Predictions of a model fitted to DFT for known or invented materials

We ran ML-r2SCAN+rVV10 on I4/mcm AgAuF4(100) on Fm-3m BaO(100) (remark: this method failed a lab check) and found that its work of interfacial separation is 0.9 J m-2. When Ga2O3 (01-12) [R-3c]/MoTe2 (0001) [P63/mmc] is calculated with ML-r2SCAN+rVV10 (remark: this method failed a lab check), the work of interfacial separation is 0.5 J m-2. When KCl (100) [Fm-3m]/NiSb (10-10) [P63/mmc] is calculated with ML-r2SCAN+rVV10 (remark: this method failed a lab check), the work of interfacial separation is 0.2 J m-2. When Ti2O (01-11) [P-3m1]/AlF3 (01-12) [R-3c] is calculated with ML-r2SCAN+rVV10 (remark: this method failed a lab check), the work of interfacial separation is 0.9 J m-2.